Output of a DFT surrogate for possibly hypothetical materials (not first-principles results):

When Bi₂FO₄Tb (P4/mmm) (T = 300 K) is calculated with ML-r2SCAN, the isotopically pure lattice thermal conductivity is 6.2 W m-1 K-1.
When P₃V₂Zr₃ (P6₃/mcm) is calculated with ML-r2SCAN, the predicted energy band gap is 0.00 eV.
We ran ML-r2SCAN on N₃₁NbV₂₉ (P3m1) and found that its modulus of elasticity in shear is 243 GPa.
We ran ML-r2SCAN on the (1 0 0) surface of Mo₅Ni₆Si₈ (Pnma) and found that its surface energy per unit area is 2.25 J/m2.
When SrZr₀.₅Ti₀.₅O₃/Sr₀.₅Pb₀.₅Zr₀.₅Hf₀.₅O₃ on a (001) LaScO₃ substrate is calculated with an ML model of a dielectric-dependent hybrid + spin-orbit coupling (remark: this method failed a lab check), the conduction band discontinuity ΔE_c (positive if higher in Sr₀.₅Pb₀.₅Zr₀.₅Hf₀.₅O₃) is 0.60 eV.
When I₄MgMn (R3̄m) is calculated with ML-HSE06, the predicted energy band gap is 3.59 eV.
We ran ML-r2SCAN+rVV10 on a neutral missing S atom (V(S)) in Cu₂HgS₂SiTe₂ (C2) (S-rich chemical potentials) and found that its energy of formation is 1.99 eV.
When β-Al₀.₂₅In₀.₅Ga₁.₂₅O₃/β-(Al₀.₇₅Ga₀.₂₅)₂O₃ on a (010) β-AlGaO₃ substrate is calculated with an ML model of a dielectric-dependent hybrid + spin-orbit coupling (remark: this method failed a lab check), the conduction band discontinuity ΔE_c (positive if higher in β-Al₁.₅Ga₀.₅O₃) is 1.97 eV.
We ran ML-HSE06 on the (3 2 1) surface of zirconium(IV) nitride (I4̄3d) (from the bulk band edges) and found that its IP is 3.70 eV.
We ran ML-r2SCAN+rVV10 on the (001) surface of CsCdScTe3 (Cmcm) and found that its IP is 4.47 eV.
We ran ML-r2SCAN and r2SCAN+rVV10 on AlIn₂P₃ (Imm2) and found that its ε(0) is 11.3.
We ran ML-r2SCAN+rVV10 on a neutral missing Ir atom (V(Ir)) in Ir₂PtTe₆ (C2/m) (Ir-rich chemical potentials) and found that its energy of formation is 2.20 eV.
When amorphous Ag82Ca18 oxynitride with 18% N is calculated with ML-r2SCAN (remark: a learned potential made the glass), the low-frequency dielectric constant is 17.2.
When CsF₄Ti (P4/nmm) is calculated with ML-r2SCAN+U (remark: without LO-TO splitting), the top zone-centre optical mode is 604 cm-1.
When orthorhombic Ba₂ZnSb₂(110) on a palmierite-type Ba₃P₂O₈(0001) substrate is calculated with ML-r2SCAN+rVV10 with HSE06 band edges, the valence band discontinuity ΔE_v (positive if higher in Ba₂ZnSb₂) is 4.38 eV.
When trigonal HfTe₂(0001)/tetragonal Ba₂PbO₄(001) is calculated with ML-r2SCAN+rVV10 with HSE06 band edges (remark: this method failed a lab check), the n-SBH is 1.42 eV.
We ran ML-r2SCAN+rVV10 with HSE06 band edges on hcp Er(0001)/monoclinic AsS₂(100) (remark: this method failed a lab check; 4f levels left out) and found that its n-SBH is 0.90 eV.
When B in hcp Co at 600 K is calculated with ML-r2SCAN, the GB segregation free energy is -1.31 eV.
When the (112) surface of HfPbO4 (I41/a) (from the bulk band edges) is calculated with ML-r2SCAN, the IP is 7.36 eV.
When amorphous Fe₇Zr₂P is calculated with ML-r2SCAN (remark: a learned potential made the glass; the modulus is about 15% above a fully relaxed glass's), the modulus of elasticity is 126 GPa.
When ordered CdSe₀.₅S₀.₅ (P4̄m2) is calculated with ML-r2SCAN, the ε(0) is 9.6.
We ran ML-r2SCAN, from the Fermi surface on Au₂Ga₂Si (P6₃/mmc) and found that its mean free-carrier plasma frequency ω_pl is 6.72 eV.
When the (112̄0) surface of LiO₆RuSr₃ (R3̄c) is calculated with ML-r2SCAN, the H adsorption energy (r2SCAN) is -0.96 eV.
We ran ML-r2SCAN+rVV10 with HSE06 band edges on NiAs-type RhTe(101̄0)/rhombohedral Sb₂TeSe₂(0001) (remark: this method failed a lab check) and found that its n-SBH is 0.09 eV.
When tetragonal HgCdTe₂(100) [zincblende (110)]/orthorhombic CaB₂O₄(101) is calculated with ML-r2SCAN+rVV10 (remark: this method failed a lab check), the W_sep is 0.36 J/m2.
We ran ML-r2SCAN on O₂Pr₂Sr (I4/mmm) and found that its bulk modulus is 28.9 GPa.
When KScO2 (R-3m) is calculated with ML-GW (G0W0 from r2SCAN), the predicted energy band gap is 6.34 eV.
We ran ML-r2SCAN+D3 on amorphous Se-Si-Te-As (29 at.% Si, 12 at.% Te and 8 at.% As, balance Se) (remark: a learned potential made the glass) and found that its per-atom formation energy is -0.27 eV atom⁻¹.
We ran ML-r2SCAN+rVV10 on CaCu5-type ThIr₅(101̄0)/tetragonal CsN₃(110) (remark: this method failed a lab check) and found that its W_sep is 0.78 J/m2.
When N replacing O (N(O)) in H₈Mg₅O₁₂SeZn (C2/c) is calculated with ML-HSE06 (remark: further charges may be stable), the transition level ε(+/0) measured from the VBM is 1.05 eV.
We ran ML-r2SCAN+rVV10 on Mg₃Se₄Sn (I4̄2m) and found that its predicted energy band gap is 1.47 eV.
When Al₁₅Cu₂Ga₃La₅ (I4mm) is calculated with ML-r2SCAN, the bulk modulus is 79 GPa.